Surrogate-model predictions

## α-Al2O3, Fe at an Al site paired with a vacancy on the Al site
ML-estimated HSE06 results
remark: shallow levels aren't counted
+3/+2 ionization level above the VBM: 0.09 eV

## alpha-SnO (P4/nmm), first-neighbour pair formed by Si at a site normally held by Sn and the F interstitial
estimated HSE06 results
remark: shallow levels aren't counted
transition level above valence band (+1/0): 0.22 eV

## zinc-blende ZnS, N_S-V_Zn complex
ML-predicted HSE06 results
remark: shallow levels aren't counted
ε(0/-1) − E_V: 0.85 eV

## monoclinic ZrO2, Ge on Zr's site next to interstitial N
ML-HSE06 results
remark: shallow levels aren't counted
ε(-2/-4) referenced to the valence band edge: 4.29 eV

## β-Si3N4, C atom occupying a Si site next to Sc substituting for Si
ML-HSE06 results
remark: shallow levels aren't counted
transition level above valence band (+1/0): 0.31 eV

## bixbyite In2O3, Zn on the In sublattice paired with an interstitial Cr atom at nearest-neighbour distance
estimated HSE06 results
remark: shallow levels aren't counted
+3/+2 level relative to the VBM: 0.19 eV

## cubic Y2O3 (Ia-3), Sn on Y's site next to interstitial vanadium (V, which isn't a vacancy)
ML-predicted HSE06 hybrid DFT results
remark: shallow levels aren't counted
(0/-1) thermodynamic transition level above the valence band edge: 4.66 eV

## wurtzite AlN, Zn_Al-Zn_Al pair
ML-predicted HSE06 results
remark: shallow levels aren't counted
ε(+1/0) referenced to the valence band edge: 0.15 eV